All results below come from a machine-learned surrogate that estimates what the named method would give; none is a calculation or measurement. Some random noise has been added.

At the ML-predicted r²SCAN+rVV10 level, the relaxed separation work for Co(0001) in contact with Al-terminated γ-LiAlO2-structured LiAlO2(101) across an interface containing 0.25 ML of aluminum (remark: this method failed a lab check: a work of adhesion's change between two substrates) is 2.19 J m-2.
ML-predicted r²SCAN+rVV10 | the Ni(001)/Mg-terminated cubic perovskite-structured KMgF3(001) boundary decorated with boron at an areal density of 11.5 nm^-2 (remark: this method failed a lab check: a work of adhesion's change between two substrates) | work of separation (relaxed separated slabs minus the joined interface, per unit area, with the impurity on its preferred side) | about 0.6 J m-2
[ML-predicted r²SCAN+rVV10] The relaxed adhesion energy (work per area to split the interface, minimized over which surface keeps the impurity) for Ni(111) on rutile-structured SnO2(100) with 3.3e14 carbon atoms per square centimetre trapped beneath the film (remark: this method failed a lab check: a work of adhesion's change between two substrates) is 1.45 J m-2.
What does ML-predicted r²SCAN+rVV10 give for the work of separation after relaxation of zabuyelite-structured Li2CO3(001) coated with Ir(001), with 8.7e14 boron atoms per square centimetre at the boundary (remark: this method failed a lab check: a work of adhesion's change between two substrates)? 0.7 J m-2.
For the Sn(100)/β-YF3-structured YF3(010) interface after the addition of boron at an areal density of 12.7 nm^-2 (remark: not checked against measurements), the work of separation expected from ML-predicted r2SCAN is 0.2 J m-2.
Estimated separation energy per unit area (after relaxation, impurity kept on the side that minimizes the energy) for Au(001) on tugarinovite-structured MoO2(010) with 0.85 ML of carbon where the two meet (remark: this method has passed no lab check, and failed one on pairs that react) (ML-predicted r²SCAN+rVV10): about 0.5 J m-2.
